# Properties predicted by machine learning for known or invented materials (not calculations)

According to ML-r2SCAN+U, RaNiCr2O8 (space group R-3) has a gap slope with pressure of -29 meV/GPa.
At the ML-r2SCAN+U level, Cu2BiO5 (space group P-1) shows a gap slope with pressure of -9 meV/GPa.
At the ML-r2SCAN level, KSr3Be3(AlO3)3F4 (space group R3m) shows a gap slope with pressure of 62 meV/GPa.
At the ML-r2SCAN level, Zr3Ni3Sb4 (space group I-43d) shows a gap slope with pressure of 5 meV/GPa.
According to ML-r2SCAN+U, NiNd2SnO6 (space group R3) (remark: 4f levels left out) has a gap slope with pressure of 18 meV/GPa.
At the ML-r2SCAN+U level, Li3Fe2(PS4)3 (space group R-3) shows a gap slope with pressure of 5 meV/GPa.
At the ML-r2SCAN level, Li3B4Te2AuS6 (space group P1) shows a gap slope with pressure of -30 meV/GPa.
According to ML-r2SCAN+U+rVV10, Ni(NH3)2C2O4 (space group C2/c) has a gap slope with pressure of -130 meV/GPa.
At the ML-r2SCAN level, Ca4CoScTi4O15 (space group Cmmm) shows a gap slope with pressure of 11 meV/GPa.
According to ML-r2SCAN+rVV10, CaBiAuTe3 (space group P21/m) has a gap slope with pressure of 59 meV/GPa.
According to ML-r2SCAN+rVV10, Be2ZnIn6Te12 (space group Cm) has a gap slope with pressure of 26 meV/GPa.
According to ML-r2SCAN+rVV10, Cd3SiP2S2 (space group P-4m2) has a gap slope with pressure of 58 meV/GPa.